Neural-network predictions for real and hypothetical materials.

| formula | space group | functional | remark | result |
|---|---|---|---|---|
| Dy2O3(110) on a Ba2ZrO4(001) substrate | - | ML-r2SCAN+rVV10 | this method failed a lab check | separation work 1.50 J/m^2 |
| KTa0.75Nb0.25O3/SrSnO3 on LaInO3(001) | - | an ML model of a dielectric-dependent hybrid with spin–orbit coupling | this method failed a lab check | band offset CBM(SrSnO3) − CBM(KTa0.75Nb0.25O3) 0.18 eV |
| V2Hf3WN3 | No. 129 | ML-r2SCAN | - | bulk modulus B_0 254 GPa |
| YCuO2(10-10) with an YAg(110) overlayer | - | ML-r2SCAN+rVV10 with HSE06 band edges | this method failed a lab check | n-type Schottky barrier 1.24 eV |
| cubic C(100) with a tetragonal MoO2(100) overlayer, fit 4 | - | ML-r2SCAN+rVV10 with HSE06 band edges | this method failed a lab check | n-type Schottky barrier 4.26 eV |
| K19Sr7Th7UTe28S5 | No. 14 | ML-r2SCAN+rVV10 | - | E_f -1.61 eV atom⁻¹ |
| CaNb2O4(011) with a TaSi2(0001) overlayer | - | ML-r2SCAN+rVV10 with HSE06 band edges | this method failed a lab check | n-type Schottky barrier 1.65 eV |
| BaTe(100) on tetragonal HfO2(100), fit 3 | - | ML-r2SCAN+rVV10 with HSE06 band edges | - | band offset VBM(BaTe) − VBM(HfO2) 2.88 eV |